Estimates, from a fitted model

ML-estimated Young's modulus [GPa]:
niobium holmium telluride (NbHoTe) = 90
Ga0.8Co6.32Nb0.044W0.836 = 250
intermetallic ScV = 90
lithium rhodium tungsten oxide (LiRhW₂O₈) = 140
titanium vanadium carbide (Ti₀.₂₄V₀.₇₆C) (Fm3̄m) = 470
vanadium silver carbide (V₂AgC) = 180
Nb₂P₀.₈₆As₀.₁₄C = 350
Au2GaMn = 63
NbC₀.₉₂₀₅N₀.₀₄₈₅ = 470
CaCo₁.₅₈₈Pd₀.₃₀₂Se₀.₇As₁.₃ = 110
TiNiWC3 = 380
Ti0.95V0.05C = 460
intermetallic Pd₀.₉Ga₀.₁ = 140
NO₄Ti₂V₃ = 260
Ti0.28Mo0.276W0.414V0.03C = 480
intermetallic ScNi₄Mg = 180
Cl₉OTi₂V₈ = 63
Co0.6MnGa2.4 (F-43m) = 160
Lu₂O₂₁Si₆Tb₂Yb₂ = 190
hafnium titanium carbide (Hf₀.₁₅Ti₀.₈₅C₀.₉₄) = 440
zirconium niobium carbide (Zr₀.₉₆Nb₀.₀₄C₀.₉₁) = 390
zirconium hafnium nitride (Zr₀.₉₄Hf₀.₀₆N₀.₉₃₅) = 390
intermetallic Ta₀.₆₅Nb₀.₃₅ = 150
cesium erbium oxide (CsErO₂) = 120